Output of a DFT surrogate for real and hypothetical materials.

We ran ML-r2SCAN on the Hf-Mg-Sn compound HfMg$_4$Sn (F$\bar{4}$3m) (remark: without LO-TO splitting) and found that its highest optical phonon frequency at Γ is 319 cm^-1.